Properties predicted by machine learning for materials that may not exist:

Calculations on the V(S) defect in Cu2CdSiSeS3 in Cm, #8 with ML-r²SCAN with HSE06 band edges (remark: further charges may be stable) yield an E(0/1-) - E_VBM of 1.92 eV.

With ML-r²SCAN, we obtain for SrMg2Co3CuNi8 in Cmcm, #63 a G-modulus of 58 GPa.

With ML-r²SCAN, we obtain for Sr8Bi4HoGa3O24 in I4/mmm, #139 a G-modulus of 77 GPa.

With ML-r²SCAN+rVV10, we obtain for a tungsten(110)/scheelite-structured YLF(112) stack (remark: this method failed a lab check) a work of interfacial separation per unit area of 0.69 J m-2.

With ML-r²SCAN, we obtain for CsLa(NH2)4 in R3 a static εr of 8.8.

Calculations on ordered As2Se1.5S1.5 in P31m, #157 with ML-r²SCAN and r²SCAN+rVV10 yield a static εr of 110.

Calculations on K2As4S7 in C2/c, #15 with ML-r²SCAN yield a compression modulus of 14.1 GPa.

With ML-r²SCAN+rVV10, we obtain for Zn2V2Se6 in P-1, #2 a predicted energy band gap of 0.00 eV.